Estimated by a model fitted to DFT

[estimated r²SCAN+rVV10] Pd2Si(11-21) (P-62m)/LiPd(10-11) (P-6m2) junction: work of separation per unit area = 2.9 J/m²
[estimated r²SCAN+rVV10] Sr(111)/Ti-ended 211 MAX-structured Ti2SC(0001) stack (remark: this method has passed no lab check, and failed one on pairs that react): interface separation energy = 1.7 J/m²
[estimated r²SCAN+rVV10] YB6(111) (Pm-3m)/TiAl(101) (P4/mmm) junction: work of separation per unit area = 3.9 J/m²
[estimated r²SCAN+rVV10] Co2FeAl(110) (Fm-3m)/GeO2(100) (P42/mnm) junction (remark: this method failed a lab check: work of separation): work of separation per unit area = 1.5 J/m²
[estimated r²SCAN+rVV10] BaPd(010) (Cmcm)/Zn(0001) (P63/mmc) junction: work of separation per unit area = 1.3 J/m²
[estimated r²SCAN+rVV10] V3Sb(110) (Pm-3n)/GaSb(110) (F-43m) junction (remark: this method failed a lab check: work of separation): work of separation per unit area = 3.5 J/m²
[estimated r²SCAN+rVV10] Al(111)/Pd-ended delafossite-structured PdCoO2(0001) stack (remark: this method has passed no lab check, and failed one on pairs that react): interface separation energy = 5.3 J/m²
[estimated r²SCAN+rVV10] RuAl(110)/orthorhombic perovskite-structured CaZrO3(001) stack (remark: this method failed a lab check: a work of adhesion's change between two substrates): interface separation energy = 1.5 J/m²
[estimated r²SCAN+rVV10] YP(100) (Fm-3m)/RuSi(110) (P213) junction (remark: this method failed a lab check: work of separation): work of separation per unit area = 1.8 J/m²
[estimated r²SCAN+rVV10] HfTe5(010) (Cmcm)/SmSI(0001) (R-3m) junction (remark: this method failed a lab check: work of separation): work of separation per unit area = 0.2 J/m²
[estimated r²SCAN+rVV10] Ni5Ge3(100) (C2)/BaAg2(011) (Imma) junction: work of separation per unit area = 2 J/m²
[estimated r²SCAN+rVV10] Pa(110) (I4/mmm)/ZrSe2(0001) (P-3m1) junction (remark: this method failed a lab check: work of separation): work of separation per unit area = 1.9 J/m²